Predictions of a model fitted to DFT for real and hypothetical materials

ML-HSE06 on a learned potential's paths gives V_O migration in LaSrON in P4/mmm, No. 123 (ion charge: -2, path: the easiest) an E_m of 1.5 eV.
ML-r2SCAN on a learned potential's paths predicts that Laᵢ migration in Au₄PtLa₅ in P4/mmm, No. 123 (path: the easiest) has an E_m of 0.3 eV.
ML-r2SCAN on a learned potential's paths gives V_Y migration in Mg₂Y₂BaC₃ in R3̄m, No. 166 (path: the easiest) an E_m of 1.5 eV.
ML-r2SCAN+rVV10 on a learned potential's paths gives Siᵢ migration in silicon diarsenide in Pnma, No. 62 (ion charge: 1, path: the easiest) an E_m of 0.6 eV.